Machine-learning estimates, not calculations

4H-SiC in P63mc, Pt_Si substitution next to a C atom at an interstitial site by estimated HSE06 => binding energy (positive if they attract) (Fermi level at the conduction band's bottom) 1.17 eV
monoclinic HfO2 in P21/c, Zr on Hf's site next to interstitial Hf by ML-estimated HSE06 => stabilization energy of the pair in Zr_Hf(0) + Hf_i(+1) → Zr_Hf–Hf_i(+1) 0.32 eV